Estimated by a model fitted to DFT

ML-predicted r2SCAN+rVV10 run on Im-3m Ra(100) on Fd-3m LaNi2(100) finished: work of separation per unit area = 1.4 J m⁻²
ML-predicted r2SCAN+rVV10 run on cubic hafnium dodecaboride (110)/hexagonal zirconium(10-10) interface finished: work of separation per unit area = 5.5 J m⁻²
ML-predicted r2SCAN+rVV10 run on tetragonal titanium trialuminide (112)/hexagonal lithium arsenide (0001) interface (remark: this method failed a lab check: work of separation) finished: work of separation per unit area = 0.9 J m⁻²
ML-predicted r2SCAN+rVV10 run on C49 zirconium disilicide (010)/B2 TiRe(100) interface finished: work of separation per unit area = 6.1 J m⁻²
ML-predicted r2SCAN+rVV10 run on palladium(111) bonded to matlockite-type lanthanum oxychloride (001) (remark: this method failed a lab check: a work of adhesion's change between two substrates) finished: interface separation energy = 0.7 J m⁻²
ML-predicted r2SCAN+rVV10 run on orthorhombic platinum monogermanide (011)/rhombohedral potassium bromate (11-20) interface (remark: this method failed a lab check: work of separation) finished: work of separation per unit area = 1.1 J m⁻²
ML-predicted r2SCAN+rVV10 run on α-Al(111)/cubic cesium lead fluoride (110) interface (remark: this method failed a lab check: work of separation) finished: work of separation per unit area = 0.7 J m⁻²
ML-predicted r2SCAN+rVV10 run on F-43m HfPdSn(110) on I-42d CuInTe2(110) finished: work of separation per unit area = 2 J m⁻²
ML-predicted r2SCAN+rVV10 run on Be(0001) on LaAlO3(10−10) (rhombohedral perovskite structure) (remark: this method failed a lab check: a work of adhesion's change between two substrates) finished: interface separation energy = 1.1 J m⁻²
ML-predicted r2SCAN+rVV10 run on orthorhombic nickel monosilicide (001)/cubic TbHg(110) interface finished: work of separation per unit area = 2.7 J m⁻²
ML-predicted r2SCAN+rVV10 run on magnesium(0001) bonded to rock salt-type vanadium carbide (110) (remark: this method has passed no lab check, and failed one on pairs that react) finished: interface separation energy = 3.2 J m⁻²
ML-predicted r2SCAN+rVV10 run on orthorhombic Pd₇Se₄(100)/orthorhombic scandium monogermanide (111) interface finished: work of separation per unit area = 2.4 J m⁻²